According to ML-r2SCAN+rVV10, amorphous As49Sb14S37 (remark: a learned potential made the glass) has an E-modulus of 20.2 GPa. According to ML-r2SCAN+rVV10 with HSE06 band edges, the LiTa3O8 (010) [C2/c]/Cu2O (110) [Pn-3m] heterojunction has a valence band offset (film relative to the substrate) of -3.28 eV. According to an ML model of the study of adsorption in HSE06+D4 (starting from r2SCAN's structures), the (2-1-11) facet of thallium plutonium chloride TlPu2Cl6 (space group No. 162) has a N adsorption energy (HSE06+D4) of 1.13 eV. At the ML-RPBE level, the (110) facet of TiAsSe (space group No. 71) shows a CO adsorption energy using the revised PBE functional of Hammer, Hansen and Nørskov of -0.52 eV. According to ML-r2SCAN+rVV10 with HSE06 band edges, YSb (100) [Fm-3m] deposited on CaSO4 (010) [Cmcm] (remark: this method failed a lab check) has an electron Schottky barrier of 2.86 eV. According to ML-r2SCAN+rVV10 with HSE06 band edges, Fe(110) on CaWO4(112) (scheelite structure) has an electron Schottky barrier of 1.21 eV. According to ML-r2SCAN, BeSc2ZrTiC5 (space group R3m) has a predicted VBM–CBM gap of 0.00 eV. At the ML-HSE06 level, the strontium nickel tin nitride Sr2Ni2SnN4 (space group No. 166) shows a predicted VBM–CBM gap of 1.65 eV.